Estimates for ideal, clean interfaces

| Formula | Method | Remark | Work of separation [J/m²] |
|---|---|---|---|
| LaPb₃(111) [Pm3̄m] with an YGa₂(112̄0) [P6/mmm] overlayer | ML-r²SCAN+rVV10 | - | 1.59 |
| MoB₂(101̄4) [R3̄m] with a VTc(100) [Pm3̄m] overlayer | ML-r²SCAN+rVV10 | - | 4.61 |
| Na₃As(0001) [P6₃/mmc] with a W(110) [Im3̄m] overlayer | ML-r²SCAN+rVV10 | this method failed a lab check: work of separation | 1.1 |
| P6/mmm YCu5(11-21) on P6222 NbGe2(0001) | ML-r²SCAN+rVV10 | - | 3.04 |